compound  symmetry  case  functional  remark  result
(Te,Ba)Ox-inserted amorphous SiO2/HfO2 (inserted cations: 75% Te, 25% Ba)  -  -  ML-r²SCAN  a learned potential made the glass; this method failed a lab check; the HfO2 is largely crystalline  ΔVt -0.987 V
amorphous SiO2–Al3Cr interface  -  -  ML-r²SCAN  a learned potential made the glass; this method failed a lab check  metal gate effective work function 3.92 eV
manganese metal  Fm-3m  dilute Ge impurity  ML-r²SCAN  -  ΔH_sol (elemental solute reference) -0.52 eV
InGa2P3  P3m1  vacant In site (Va_{In})  ML-r2SCAN+rVV10 with HSE06 band edges  further charges may be stable  (+/0) CTL above the VBM 0.69 eV
Na-doped Ti at 600 K  -  -  ML-r²SCAN  -  free energy of solute segregation to grain boundaries -0.27 eV
magnesium scandium sulfide  P1  neutral vacant S site (Va_{S}), S-rich chemical potentials  ML-r²SCAN  -  ΔEf 4.28 eV
Hf4TaN7  C2/m  -  ML-HSE  -  optical dielectric constant 9.0
In3HfF9  Cc  -  ML-HSE  -  optical dielectric constant 2.97
Li2HoBiTe4  P2/m  -  ML-r2SCAN+rVV10  -  shear elastic modulus 22.9 GPa
Gd15Cu16ScO48  R3  -  ML-HSE  -  ΔHf -1.98 eV per atom
amorphous Al0.47Sc0.41Si0.12O1.56  -  -  ML-r²SCAN  a learned potential made the glass  predicted band gap including tail states 4.21 eV
MgGa2Br2Cl6  P-3  -  ML-r2SCAN+rVV10  -  conduction-band effective mass 0.52 m_e
Th11Mn12C18  I-43m  -  ML-r²SCAN  -  plasma frequency ωp 1.01 eV
LaGaZrO5  C2/c  -  ML-r²SCAN  -  predicted band gap 4.50 eV
Rb2AgAs  Cmcm  -  ML-r²SCAN  -  bulk modulus 19.7 GPa
magnesium pyrovanadate  Cmmm  (110) facet  ML-GGA-PBEsol  -  E_surf 0.57 J/m^2